* Hf2Ni on InGaP2(110): ML-r²SCAN with HSE06 band edges (remark: this method failed a lab check) Ec − EF at the interface 0.75 eV
* TiPt₈/4H-SiC(0001) interface: ML-r²SCAN with HSE06 band edges (remark: this method failed a lab check) Ec − EF at the interface 1.96 eV
* Zr₅Si₃/6H-SiC(000-1) interface: ML-r²SCAN with HSE06 band edges (remark: this method failed a lab check) Ec − EF at the interface 0.92 eV
* ScGa/6H-SiC(000-1) interface: ML-r²SCAN with HSE06 band edges (remark: this method failed a lab check) Ec − EF at the interface 1.02 eV
* NbSi₂/ZnO(0001) interface: ML-r²SCAN with HSE06 band edges (remark: this method failed a lab check) Ec − EF at the interface -0.67 eV
* VNi₂Ga/In₂AsP(110) interface: ML-r²SCAN with HSE06 band edges (remark: this method failed a lab check) Ec − EF at the interface -0.20 eV
* PdZn/CdTe(001) interface: ML-r²SCAN with HSE06 band edges (remark: this method failed a lab check) Ec − EF at the interface 0.32 eV
* RhTe on Si(001), with segregated Sn: ML-r²SCAN with HSE06 band edges (remark: this method failed a lab check) Ec − EF at the interface 0.55 eV
* Ni5Ga3 on InGaP2(110): ML-r²SCAN with HSE06 band edges (remark: this method failed a lab check) Ec − EF at the interface 0.80 eV
* PdSn₄/AlGaN₂(0001) interface: ML-r²SCAN with HSE06 band edges (remark: this method failed a lab check) Ec − EF at the interface 1.69 eV
* La₂Sn₅/3C-SiC(001) interface: ML-r²SCAN with HSE06 band edges (remark: this method failed a lab check) Ec − EF at the interface 0.41 eV
* VPt/ZnO(000-1) interface: ML-r²SCAN with HSE06 band edges (remark: this method failed a lab check) Ec − EF at the interface 0.25 eV
* Ta2B on AlSb(001): ML-r²SCAN with HSE06 band edges (remark: this method failed a lab check) Ec − EF at the interface 0.97 eV
* V₃Ge/6H-SiC(000-1) interface: ML-r²SCAN with HSE06 band edges (remark: this method failed a lab check) Ec − EF at the interface 1.12 eV
* MgEr/diamond(001) interface: ML-r²SCAN with HSE06 band edges (remark: this method failed a lab check; 4f levels left out) Ec − EF at the interface 4.41 eV
* V3Pd on GaN(10-10): ML-r²SCAN with HSE06 band edges (remark: this method failed a lab check) Ec − EF at the interface 0.75 eV
* Y5Si3 on α-Ga2O3(0001): ML-r²SCAN with HSE06 band edges (remark: this method failed a lab check) Ec − EF at the interface -0.04 eV
* Ir/ZnO(0001) interface: ML-r²SCAN with HSE06 band edges (remark: this method failed a lab check) Ec − EF at the interface 1.10 eV
* CoSn₂/AlGaN₂(10-10) interface: ML-r²SCAN with HSE06 band edges (remark: this method failed a lab check) Ec − EF at the interface 1.99 eV
* Ca on AlN(000-1): ML-r²SCAN with HSE06 band edges (remark: this method failed a lab check) Ec − EF at the interface 2.41 eV
* RhIn/O-terminated diamond(001) interface: ML-r²SCAN with HSE06 band edges (remark: this method failed a lab check) Ec − EF at the interface 3.30 eV
* CaAu5 on GaP(001): ML-r²SCAN with HSE06 band edges (remark: this method failed a lab check) Ec − EF at the interface 1.09 eV
* FeAs/SiGe(110) interface: ML-r²SCAN with HSE06 band edges (remark: this method failed a lab check) Ec − EF at the interface 0.64 eV
* Ti2Pd on Ga2AsP(110): ML-r²SCAN with HSE06 band edges (remark: this method failed a lab check) Ec − EF at the interface 0.91 eV